{"formula": "Cs6BaGe2Te6Se14", "sg": "P-1", "xc": "ML-r2SCAN+rVV10", "m_h* [m0]": 3.7}
{"formula": "Ba₃V₄Ni₉Ge₆As₆O₄₅", "sg": "P1̄", "xc": "ML-r2SCAN+U", "m_h* [m0]": 26.5}
{"formula": "KYSn₂Br₈", "sg": "P1̄", "xc": "ML-r2SCAN+rVV10", "m_h* [m0]": 1.49}
{"formula": "LiBa₂ZnFeN₃", "sg": "Cc", "xc": "ML-r2SCAN", "m_h* [m0]": 3.9}
{"formula": "Ra₃In₂Ga₄Po₁₂", "sg": "I422", "xc": "ML-r2SCAN+rVV10", "m_h* [m0]": 0.57}
{"formula": "Ge₃SbN₃S₃", "sg": "P2", "xc": "ML-r2SCAN+rVV10", "m_h* [m0]": 1.72}
{"formula": "RaGa₄O₇", "sg": "Pnma", "xc": "ML-r2SCAN", "m_h* [m0]": 6.9}
{"formula": "K2ThBr8", "sg": "C2/m", "xc": "ML-r2SCAN+rVV10", "m_h* [m0]": 2.89}